# Predictions of a model fitted to DFT for known or invented materials (not first-principles results)

Q: What does ML-DFT-r2SCAN give for TcMo (P-6m2, hexagonal)?
A: The shear elastic modulus is 120 GPa.

Q: What does ML-DFT-r2SCAN give for PtSiS (Pca21, orthorhombic)?
A: The isotropic average of the lattice thermal conductivity tensor at 300 K without isotopic disorder (phonon Boltzmann equation, r2SCAN meta-GGA) is 35 W/m·K.

Q: What does ML-DFT-r2SCAN give for a (331) slab of Sr2Ag2O3 (Fdd2, orthorhombic)?
A: The ionization energy is 3.98 eV.

Task: estimate the ML-HSEsol result for CdGa3As3Te (Pmn21).
Answer: electronic contribution to the dielectric constant 10.4

Q: What does ML-DFT-r2SCAN give for Mg3Ag4In2 (P-3m1, trigonal)?
A: The intrinsic resistivity at 300 K is 7.9 uOhm cm.

Task: estimate the ML-r2SCAN+rVV10 with HSE06 band edges result for Fm-3m ScS(100) on Pnma Tl2BeF4(100) (remark: this method failed a lab check).
Answer: n-type barrier height 0.87 eV

Q: What does ML-DFT-r2SCAN give for Be6Sn8As8P9 (R3m)?
A: The bulk modulus K is 68 GPa.

Task: estimate the ML-DFT-r2SCAN result for HfTaZn2 (P1).
Answer: estimated electronic band gap 0.00 eV

Q: What does ML-DFT-r2SCAN give for an ErS/BAs(001) Schottky junction?
A: The interfacial energy γ is 0.23 J m-2.

Q: What does ML-DFT-r2SCAN give for SrZrAs2 (R-3m)?
A: The shear elastic modulus is 48.1 GPa.

Q: What does ML-r2SCAN+rVV10 give for non-crystalline 56.4Ta2O5–25.5Nb2O5–18.2TiO2 (mol%) (remark: a learned potential made the glass)?
A: The formation energy per atom is -3.00 eV atom⁻¹.

Q: What does ML-DFT-r2SCAN give for Mg4In3 (Immm, orthorhombic)?
A: The shear elastic modulus is 17.0 GPa.